These calculated values have been blurred a little, so none is exact

1. diamond cubic Si (space group Fd-3m), Bi on the Si sublattice in the first coordination shell of Te substituting for Si: approximate HSE06 E(+1/0) − E_VBM 1.39 eV
2. α-Al2O3, substitutional C on the Al site with N substituting for O as its nearest neighbour: approximate HSE06 (remark: C_Al–N_O(-4) has rearranged away from the named sites; C_Al–N_O(-4) may not be converged; C_Al–N_O(-6) can rearrange into a lower defect; C_Al–N_O(-6) has rearranged away from the named sites; some electrons of C_Al–N_O(-6) may be the host's own; C_Al–N_O(-6) may not be converged; the host may rearrange around C_Al–N_O(-6); the host may rearrange around C_Al–N_O(-4)) location of ε(-4/-6) above the valence band edge 7.81 eV
3. quartz (SiO2) (space group P3221), Ge on Si's site next to Sn on Si's site: approximate HSE06 0/-1 level relative to the VBM 6.22 eV
4. monoclinic HfO2, empty O lattice site next to a single Y atom replacing Hf: approximate HSE06 E(0/-1) − E_VBM 4.48 eV
5. BN (space group F-43m), C on N's site next to C on N's site: approximate HSE06 thermodynamic charge transition level (+1/0) from the valence band -0.35 eV
6. β-Ga2O3 (space group C2/m), Ga interstitial as a nearest neighbour of the S-on-O substitution: approximate HSE06 (remark: at or just beyond a band edge in HSE06) thermodynamic charge transition level (+1/-1) from the valence band 4.87 eV
7. diamond (C), first-neighbour pair formed by a single Mg atom replacing C and Sn occupying one C site: approximate HSE06 ε(0/-1) above the valence band maximum 4.53 eV